A fitted model's guesses for materials that may not exist (not simulated directly):

Formula & Symmetry & Method & Remark & Result \\
\hline
rhombohedral Co2Fe2Sb (0001) & R-3m, #166 & ML-r²SCAN & - & surface energy 1.24 J/m2 \\
tetragonal Au5SnGa5Mg6La4 & P4/mmm, #123 & ML-r²SCAN & - & shear modulus 32.6 GPa \\
Hf on AlGaAs2(110) & - & ML-r²SCAN & - & interface energy -0.32 J/m² \\
AlSb/In0.3125Al0.1875Ga0.5As0.4375Sb0.5625 interface, pseudomorphic on GaSb(001) & - & ML-HSE06 + spin-orbit coupling & this method failed a lab check & electron barrier from the first layer into the second -0.74 eV \\
tetragonal AuSeO4 & I4/mmm, #139 & ML-r²SCAN and HSE06 & - & electronic permittivity 3.94 \\
Fd-3m C(110) with a F-43m ZnTe(100) overlayer & - & ML-r²SCAN+rVV10 with HSE06 band edges & - & valence offset (film less substrate) 0.72 eV \\
rhombohedral ZrNiO3 & R-3, #148 & ML-r²SCAN+U & - & formation energy -2.70 eV/atom \\
TaB2/Si(001) Schottky junction, with interfacial Sn & - & ML-r²SCAN with HSE06 band edges & this method failed a lab check & electron barrier 0.42 eV \\
Pnma BiF3(010) on F-43m LiAlGe(110) & - & ML-r²SCAN+rVV10 with HSE06 band edges & - & valence offset (film less substrate) -4.95 eV \\
cubic Ba3Sr3TeMoO12 & Ia-3, #206 & ML-r²SCAN & - & bulk modulus 97 GPa \\
triclinic C12H16N2OSe & P-1, #2 & ML-r²SCAN+rVV10 & - & hole mass 8.1 m_e \\
trigonal Mg2P7Br & P-31m, #162 & ML-r²SCAN & - & electronic permittivity by r2SCAN 6.22 \\
rhombohedral TcRbF6 & R-3m, #166 & ML-HSE06 & - & electronic permittivity 2.21 \\
AlSb/InP interface, pseudomorphic on GaSb(110) & - & ML-HSE06 + spin-orbit coupling & this method failed a lab check & electron barrier from the first layer into the second -1.13 eV \\
orthorhombic ZnSiMo2Se8 & Imm2, #44 & ML-r²SCAN & - & mean linear thermal expansion at 300 K 10.1 ppm/K \\
a-B-Al-La-O-N (cation ratio B:Al:La = 76:19:5, N/(N+O) = 0.25) & - & ML-r²SCAN+rVV10 & a learned potential made the glass & density 2.49 g/cm³ \\